Neural-network predictions for materials that may not exist (not simulated directly):

an ML model of a learned potential predicts that amorphous Sc64Si28Ta8 oxynitride with 6% N has a density of 3.88 g/cm³.

ML-DFT (r2SCAN) predicts that K4SrU3O12 (Im-3m) has a bulk modulus of 100 GPa.

ML-HSE06 + spin-orbit coupling predicts that In0.25Al0.75As0.9375P0.0625/Zn0.25Cd0.125Mg0.625Se on InP(001) (remark: this method failed a lab check) has a hole barrier from the first layer into the second of 1.17 eV.

ML-r2SCAN+rVV10 predicts that a trigonal silicon nitride (101̄0)/KHoS₂(101̄4) junction (remark: this method failed a lab check) has a work of separation of 1.31 J/m².

ML-r2SCAN+rVV10 gives amorphous Si44Al33La23 oxynitride with 6% N (remark: a learned potential made the glass) a density of 3.70 g/cm³.

ML-DFT (r2SCAN) predicts that the a-SiO₂–crystalline vanadium nitride interface (remark: a learned potential made the glass; this method failed a lab check) has an effective work function of 3.96 eV.

ML-DFT (r2SCAN) predicts that a (1 0 0)-oriented surface of Au₅Ga₃Rb₂ (Ibam) has a work function of 3.20 eV.

ML-HSE06 + spin-orbit coupling predicts that Si0.78125Ge0.21875/Sn on Si(001) (remark: this method failed a lab check) has a hole barrier from the first layer into the second of -0.91 eV.

ML-DFT (r2SCAN) predicts that C28H8F10S4 (P-1) has an electronic permittivity by r2SCAN of 3.76.

ML-DFT-PBEsol gives La₂Sb₂SnTe₃ (P4/nmm) a bulk modulus of 55 GPa.

ML-r2SCANh predicts that HI₂Rb (I4/mcm) has a formation energy of -0.92 eV per atom.

ML-DFT (r2SCAN) gives HgO₃Ti (C2/c) (remark: without LO-TO splitting) a highest zone-center phonon frequency of 813 cm⁻¹.

ML-DFT (r2SCAN) predicts that a (1 0 1̄)-oriented surface of AgGa₃Y₄ (C2/m) has a surface energy of 1.11 J/m².

ML-DFT (r2SCAN) predicts that Co₈Mg₃Pb₃Pt₁₀ (Pbam) has a formation energy of -0.25 eV per atom.

an ML model of a dielectric-dependent hybrid + spin-orbit coupling predicts that the junction between β-Al₀.₇₅In₀.₂₅GaO₃ and β-AlGaO₃ on a (001) β-AlScO₃ substrate (remark: this method failed a lab check) has a hole barrier from the first layer into the second of 0.16 eV.

ML-r2SCAN with HSE06's shift gives amorphous La75Bi25 oxide (remark: a learned potential made the glass; this method failed a lab check) an estimated Tauc gap of 3.48 eV.

ML-hybrid DFT (HSE06) gives BrFeMn₃O₃S₂₄Sr₂₀ (Fm3̄m) an estimated band gap of 0.95 eV.

ML-DFT (r2SCAN) gives a (0 2 1)-oriented surface of B₁₀N₂Ti₇ (Cmmm) a work function of 4.13 eV.

ML-r2SCAN+rVV10 gives FeGe3Te (Pm-3m) a formation energy of 0.15 eV per atom.

ML-r2SCAN+rVV10 gives Br₃CuF₁₇ (Cmce) a formation energy of -1.03 eV per atom.

ML-r2SCAN+U gives NiSn(InO3)2 (R-3) (at 300 K) an isotopically pure lattice thermal conductivity of 10.4 W/(m K).

ML-r2SCAN with HSE06 band edges gives F on O's site in BaY2O4 (Pnma) (in the growth that favours it most) (remark: further charges may be stable) a formation energy with Fermi level in mid gap of -1.09 eV.

ML-DFT (r2SCAN) gives Ti3Rh4Be7Si (Fm-3m) a formation energy of -0.59 eV per atom.

ML-HSE06, on the structure from r2SCAN+U predicts that Ca₂O₄Si (Fd3̄m) has an electronic permittivity of 3.05.

ML-DFT (r2SCAN) predicts that Al₁₂Ca₃Ga₄O₂₈Sr (Pmn2₁) has an estimated band gap of 4.48 eV.

ML-r2SCAN+rVV10 predicts that Ta(110) on N-ended Ta2N(11−21) (ε-Fe2N structure) (remark: this method failed a lab check) has a work of separation of 4.32 J/m².

ML-r2SCAN on a learned potential's paths predicts that Sb migration by the interstitial mechanism in Ti6VSb2 (P-62m) (path: the easiest) has a migration barrier of 1.10 eV.

ML-r2SCAN+U predicts that a (3 1 0)-oriented surface of O₃Pd₂ (Fdd2) has a work function of 6.33 eV.

ML-r2SCAN with HSE06 band edges predicts that silicon-site aluminum in BaMgO₈Si₂Sr₂ (P3̄m1) (at the chemical potential limit most favorable to the defect) (remark: further charges may be stable) has a formation energy with Fermi level in mid gap of -0.43 eV.

ML-r2SCAN+D3 gives amorphous germanium-arsenic-selenium-sulfur (7 at.% Ge, 19 at.% As, 38 at.% Se and 36 at.% S) (remark: a learned potential made the glass) a formation energy of -0.05 eV/atom.

ML-DFT (r2SCAN) gives amorphous SiO₂/HfO₂ with a mixed-oxide dipole layer (75% Sc, 25% B) (remark: a learned potential made the glass; this method failed a lab check; the HfO2 is largely crystalline) a threshold shift of -0.127 V.

ML-hybrid DFT (HSE06) predicts that thulium-site vanadium in O₂RbTm (R3̄m) (remark: further charges may be stable; 4f levels left out) has a transition level above valence band (+1/0) of 2.45 eV.